Properties predicted by machine learning for materials that may not exist (not simulated directly):

We ran ML-r2SCAN on GaCl (space group C2/m) and found that its shear modulus is 6.7 GPa.
We ran ML-r2SCAN+rVV10 on the neutral point defect Va_Te in ordered Cs0.5Li0.5Te (space group I-42d) (Te-rich conditions) and found that its formation energy is 0.67 eV.
When Fm-3m Xe(110) on P21/m ZrS3(001) is calculated with ML-r2SCAN+rVV10 with HSE06 band edges, the valence offset (film less substrate) is -1.38 eV.
We ran ML-r2SCAN on intermetallic Ti4Ni5Cu (space group Pbam) and found that its bulk modulus is 176 GPa.
When the (101) surface of zinc tin antimonide ZnSnSb2 (space group I-42d) is calculated with ML-r2SCAN+rVV10, the surface energy is 0.67 J/m2.
We ran ML-r2SCAN+rVV10 on Fm-3m Al(111) on P63/mmc Ti3Al(10-10), fit 2 (remark: this method failed a lab check) and found that its work of separation is 3.38 J/m².
We ran ML-r2SCAN on the (131) surface of scandium tungsten carbide Sc5W2C7 (space group Cmmm) and found that its work function is 3.62 eV.
We ran ML-HSE06 + SOC on the GaSb/Al0.75In0.25P heterojunction on GaAs(001) (remark: this method failed a lab check) and found that its electron barrier from the first layer into the second is -0.21 eV.
We ran ML-r2SCAN on ordered LiGaTe0.5S1.5 (space group C2) and found that its electronic permittivity is 5.14.
When SnSe2(0001)/Nd2O2Te(103) is calculated with ML-r2SCAN+rVV10 with HSE06 band edges (remark: 4f levels left out), the valence offset (film less substrate) is -0.93 eV.
We ran ML-r2SCAN+rVV10 on HgO4S (space group P21/c) and found that its hole mass is 2.56 m_e.
When the point defect Na_Ge in Al4GeIr2Na2S12 (space group I4mm) (growth conditions giving the lowest defect formation energy) is calculated with ML-r2SCAN with HSE06 band edges (remark: further charges may be stable), the formation energy with Fermi level in mid gap is 1.63 eV.